Estimates, from a fitted model

# ML-estimated elastic constant C12 [GPa]; ML-estimated melting point [K]; ML-estimated Debye temperature [K]; ML-estimated bulk modulus [GPa]
OP, 9.2 590 298 13
Dy<sub>6</sub>In<sub>10</sub>SiO<sub>26</sub>, 105 2100 403 160
NaIn<sub>3</sub>I<sub>10</sub>, 7.8 540 106 11
Rb<sub>2</sub>Li<sub>5</sub>Eu<sub>2</sub>NbO<sub>9</sub>, 44.9 1600 378 80
La<sub>0.03</sub>Gd<sub>0.97</sub>, 25.0 1500 177 37
LaNi, 45.9 1100 170 53
Mo3Sb3.04Te3.96, 48.8 1400 244 72
Ca<sub>2</sub>Rh<sub>3</sub>, 83 1500 282 110
RbSrF3, 21.0 1400 295 43
Sn0.85Ir0.15O2, 130 1900 504 210
YbCd<sub>3</sub>, 34.0 980 192 53
PbMg0.18Nb0.82O3, 71 1400 321 100
HoAl<sub>2</sub>Ni<sub>2</sub>C, 101 1700 378 140
YGe<sub>3</sub>, 50.1 1200 326 78
Cd<sub>0.98</sub>Al<sub>0.02</sub>O, 109 1600 337 150
NiPdO3, 136 1400 471 180
Dy<sub>2</sub>Pt<sub>2</sub>O<sub>7</sub>, 151 2000 403 220
R3c HTaO<sub>3</sub>, 49.1 1400 472 130
Ga<sub>4</sub>B<sub>3</sub>As<sub>6</sub>P, 53 1400 426 100
CaTiSe3, 36.2 1300 245 55
Nb<sub>0.6</sub>Ta<sub>0.4</sub>, 139 2800 256 180
Pm-3m GaPd<sub>3</sub>, 148 1500 302 170
Os0.6S0.4, 152 1800 317 210
Al<sub>0.8</sub>Pd<sub>6.1304</sub>Ir<sub>0.1896</sub>W<sub>0.88</sub>, 169 1700 311 200
CrCoPt, 143 1700 382 210
NaScCaF6, 36.0 1200 441 60
Ca<sub>0.01</sub>Mn<sub>0.98</sub>Mg<sub>0.005</sub>Pb<sub>0.005</sub>CO<sub>3</sub>, 95 1300 520 110
Ag<sub>0.96</sub>Ni<sub>0.04</sub>, 90 1200 232 110
EuCr<sub>3</sub>N<sub>4</sub>, 112 2200 591 220
NiF<sub>4</sub>, 25.3 500 320 26
Fd-3m Sn<sub>0.6</sub>Sb<sub>0.4</sub>, 32.1 640 200 45
B<sub>2</sub>CCr<sub>2</sub>Lu, 120 2200 521 190